Machine-learning estimates, not calculations

Within surrogate r²SCAN+rVV10, a Li(110) coating on CrB-structured YSi(010) (remark: this method has passed no lab check, and failed one on pairs that react) is found to have a work of separation (WoS) of 1.24 J m-2.